Estimates from a network trained on simulations for materials that may not exist (not calculations)

arsenene monolayer in contact with Pt(100)
functional: ML-r2SCAN+rVV10
unrelaxed work of separation: 2.29 J/m²

GaTe monolayer in contact with In(101)
functional: ML-r2SCAN+rVV10
unrelaxed work of separation: 0.34 J/m²